## TaCr2C6 (P6/mmm)
ML-r²SCAN results
log moment slope with log volume: 1.6